Note: every value here is a machine-learned estimate of the named method's result; none was calculated or measured. Some random noise has been added.

The ML-estimated HSE06 data give the binding energy (positive if they attract) (between neutral defects) for Ba on B's site next to interstitial W in h-BN (P63/mmc) as 5.7 eV.
For W in an interstitial position next to a substitutional Ti impurity in diamond-cubic germanium, the ML-estimated HSE06 binding energy of the complex for neutral pair from neutral constituents (positive = bound) is about 1.8 eV.
With exchange and correlation described by ML-estimated r2SCAN, the solute segregation energy (energy with the dopant at its preferred interface site less that with it in the semiconductor) for an extra N atom between lattice sites at an interface site in the Lu$_{5}$Si$_{3}$ (relaxed from COD 7222809)/Ge(001) stack (remark: an idealized interface) is -3.5 eV.
Within the ML-estimated HSE06 approximation, the Eb (neutral defects, energy cost of separating the pair) for Cl on Si's site next to Zr on Si's site in diamond cubic Si (Fd-3m) takes the value 2.2 eV.
Estimated interface segregation energy (lowest-energy interface site minus semiconductor bulk site) for the a-HfSiO$_{4}$/Si(001) heterointerface hosting W at an interstitial site (remark: an idealized interface; a learned potential made the glass) (ML-estimated r2SCAN): about -0.01 eV.
For the interfacial segregation energy for one Ti atom in an interstitial position at the interface of Si(001) with an overlayer of VIr (remark: an idealized interface), the ML-estimated r2SCAN value is -1.9 eV.
The predicted pairing energy (neutral pair from neutral constituents, energy released on pairing) for a P atom occupying an As lattice site neighboring a H atom occupying an As lattice site in cubic AsB (F-43m), using ML-estimated HSE06, is about 0.39 eV.
The relaxed work of separation (impurity left on the energetically preferred surface) for the Na(110)/SrF$_{2}$(111) junction incorporating 5.6 atoms of H per square nanometre (remark: not checked against measurements), according to ML-estimated r2SCAN, is 0.6 J/m^2.
In the case of a substitutional Sn atom placed at the La (fcc)-on-Si(111) interface (remark: an idealized interface), the best-site segregation energy from ML-estimated r2SCAN is about 0.1 eV.
In the ML-estimated HSE06 description of an extra Mn atom between lattice sites attached to a vacancy with three Zn on neighbouring lattice sites in α-Ge, the interstitial trapping energy (energy before capture minus energy after, neutral charge states throughout) is about 1.8 eV.
If ML-estimated HSE06 is used for interstitial Pd next to interstitial Ru in zinc-blende SiGe (F-43m, an ordered alloy), the resulting pairing energy for neutral pair from neutral constituents (positive if bound) is 0.7 eV.
If ML-estimated r2SCAN is used for Er (hcp) on Si(111) with substitutional Te at the interface (remark: an idealized interface), the resulting energy of segregation (dopant at the optimal interface site minus dopant in the semiconductor) is -1.14 eV.
We consider the Au_i defect at the junction of Sb and SiGe(110) (remark: an idealized interface), for which the ML-estimated r2SCAN dopant segregation energy is -2.6 eV.
The value we adopt for the ML-estimated HSE06 binding energy E_b for neutral defects (positive means attraction) of Br_{O}–Bi_{Hf} in monoclinic HfO2 is about 1.66 eV.
Note that the ML-estimated r2SCAN interfacial segregation energy for one Sc atom in an interstitial position at the boundary between Si(001) and a film of YCu$_{5}$ (relaxed from COD 2106139) (remark: an idealized interface) is -2.9 eV.
We report the ML-estimated HSE06 interstitial binding energy (relative to the existing neutral cluster and a distant neutral interstitial, positive if bound) for one Nb atom in an interstitial position held at a vacancy decorated with one S on adjacent substitutional sites in diamond cubic Si (Fd-3m) as about 2.74 eV.
[ML-estimated r2SCAN] The work of separation after relaxation for Ir(001) bonded to LiF(110) with a sheet density of 3.0e14 H atoms per cm² in between (remark: not checked against measurements) is 0.1 J/m^2.
The short answer is that the ML-estimated r2SCAN interfacial segregation energy (energy at the preferred interface site, taking the semiconductor interior as zero) for one P atom in place of a host Si atom at the interface that Si(111) forms with Ca (remark: an idealized interface) is -1.1 eV.
